Surrogate-model predictions

With ML-predicted r²SCAN+rVV10, we obtain for a film of Pnma ZrPtGe(001) on P4_2/mnm CoGa3(100) a work of separation of 2.78 J/m2. With ML-predicted r²SCAN+rVV10, we obtain for a film of Pm-3m RuAl(110) on Fm-3m LiI(100) (remark: this method failed a lab check: work of separation) a work of separation of 0.84 J/m2. Calculations on a film of F-43m AlSb(111)A on P6_3/mmc BN(0001) with ML-predicted r²SCAN+rVV10 yield a work of separation of 0.34 J/m2. With ML-predicted r²SCAN+rVV10, we obtain for Fd-3m Ti2C(111) on P63/mmc AlTi4N3(0001) a work of separation of 5.82 J/m2. Calculations on P4/mbm Ta3B2(111) on P-3m1 MgBe2N2(10-11) with ML-predicted r²SCAN+rVV10 (remark: this method failed a lab check: work of separation) yield a work of separation of 2.09 J/m2. Calculations on a film of P6/mmm CoSn(10-10) on P-3m1 Sc2C(0001) with ML-predicted r²SCAN+rVV10 yield a work of separation of 2.94 J/m2. With ML-predicted r²SCAN+rVV10, we obtain for Be(0001) on CaF2(111) (remark: this method failed a lab check: a work of adhesion's change between two substrates) a work of separation of 0.43 J/m2. Calculations on P4/mmm BaNb7O9(001) on Pm-3m CsBr(100) with ML-predicted r²SCAN+rVV10 (remark: this method failed a lab check: work of separation) yield a work of separation of 0.57 J/m2.